ML estimates.

[ML-r²SCAN+rVV10] KSiPOx glass (K:Si:P = 56:39:5) (remark: a learned potential made the glass): formation energy E_f = -2.6 eV atom⁻¹
[ML-r²SCAN+rVV10] HfAsTe4 (space group C2/m): plasma energy = 3.5 eV
[ML-r²SCAN with HSE06 band edges] InAs(001) with an YIr overlayer (remark: this method failed a lab check): Schottky barrier Φn = -0.6 eV
[ML-r²SCAN+U and HSE06] NiVAsO6 (space group P-31c): εs = 24
[ML-r²SCAN+rVV10] Bi (space group R-3m), dilute Ru solute: solution enthalpy referenced to the pure solute element = 2.4 eV
[ML-r²SCANh] Cs2Pb(NO3)2Cl2 (space group I41/amd) (remark: without LO-TO splitting): highest phonon wavenumber at q = 0 (without LO–TO splitting) = 1457 cm⁻¹
[ML-r²SCAN+rVV10] BiF3(010) on a SiB3(100) substrate, lattice match 2 (remark: this method failed a lab check): work per unit area to separate the interface into two free surfaces = 2.3 J/m^2
[ML-r²SCAN+U] Y2Co2O5 (yttrium cobalt oxide) (space group C2/c) (remark: without LO-TO splitting): highest phonon wavenumber at q = 0 (without LO–TO splitting) = 639 cm⁻¹
[ML-r²SCAN with HSE06 band edges] Mo2C on Si(001), with segregated Al (remark: this method failed a lab check): Schottky barrier Φn = 0.5 eV
[ML-r2SCAN] SiO2/HfO2 (amorphous, oxide dipole layer with Nb/Lu = 75/25) (remark: a learned potential made the glass; this method failed a lab check; the HfO2 is largely crystalline): change in threshold voltage = -0.10 V
[ML-r²SCAN+rVV10] ZrB12(110) on an InS(100) substrate (remark: this method failed a lab check): work per unit area to separate the interface into two free surfaces = 1.5 J/m^2
[ML-r2SCAN] CrFe3As4 (space group P-42m) (remark: without LO-TO splitting): highest phonon wavenumber at q = 0 (without LO–TO splitting) = 299 cm⁻¹
[ML-r²SCAN+rVV10 with HSE06 band edges] Cd(10-10)/1L-SnSe2 contact (remark: this method failed a lab check): Schottky barrier Φn = 0.0 eV
[ML-r2SCAN] CaAs2S4 (space group P1), (011) surface: E_surf = 0.2 J/m^2
[ML-HSE06] CuWO4 (copper tungsten oxide) (space group C2/m), (20-1) facet, from the bulk band edges: ionisation energy = 8.6 eV
[ML-r2SCAN] La3Y2Ge10Ru15 (space group I-4m2), neutral missing La atom (V_La), La-rich regime: energy of formation = 4.8 eV
[an ML model of the study of adsorption in HSE06+D4 (starting from r²SCAN's structures)] intermetallic Ba3Al2Sn2(112) slab (space group Immm): ΔE_H* (HSE06+D4) = -0.6 eV
[ML-r²SCAN with HSE06 band edges] Ca2NF (space group I41/amd), Hf atom occupying a Ca lattice site (Hf_Ca), at the defect's most favorable μ limit (remark: further charges may be stable): formation energy ΔEf with the Fermi level at the center of the bandgap = 0.4 eV
[ML-r2SCAN] Co3Rh2Se8 (space group C2/m): predicted energy gap = 0.0 eV
[ML-r²SCAN+rVV10] SiTeSe(100) slab (space group P21/c): ionisation energy = 5.7 eV
[ML-r2SCAN] amorphous Ge17Si7Se61S15 (remark: a learned potential made the glass): static dielectric constant = 6.7
[ML-r2SCAN] Ir6Sc5Se2 (iridium scandium selenide) (space group R-3m), (0001) facet: work function = 5.3 eV
[ML-r2SCAN] Zr3Ca/SiO2 interface (remark: a learned potential made the glass): unrelaxed Wad = 2.6 J/m^2
[ML-HSE06 + spin-orbit coupling] junction between Si and SiGe (Ge content 84.375%), coherently strained to (110)-oriented Si0.84375Ge0.15625 (remark: this method failed a lab check): valence-band edge of Si above that of Si0.15625Ge0.84375 = -0.8 eV
[ML-r²SCAN+rVV10 with HSE06 band edges] Ti3Al(10-10)/rhombohedral InSe(0001) stack (remark: this method failed a lab check): Schottky barrier Φn = 0.7 eV
[ML-r²SCAN on a learned potential's paths] Ba2SrRe2N6 (barium strontium rhenium nitride) (space group C2/m), N diffusing interstitially, path: the easiest: activation energy for migration = 1.0 eV
[ML-HSE06] Ba3TcO7 (barium technetium oxide) (space group P21/m): ε∞ = 5.0
[ML-r²SCAN+rVV10] Si8H6Br2CdN4 (space group Cmcm): predicted energy gap = 1.9 eV
[ML-r²SCAN+rVV10] Tl3NbO4 (thallium niobium oxide) (space group P2/c): predicted energy gap = 2.0 eV
[ML-r²SCAN+rVV10] TaNbLaWOx glass (Ta:Nb:La:W = 35:31:22:12) (remark: a learned potential made the glass): material density = 6.1 g/cm³
[ML-r²SCAN+rVV10 with HSE06 band edges] WC(11-20)/MnTiO3(10-14) stack (remark: this method failed a lab check): Schottky barrier Φn = 1.1 eV
[ML-r2SCAN] crystalline Nb3Ta/HfO2 interface (remark: a learned potential made the glass; this method failed a lab check): WF_eff = 3.8 eV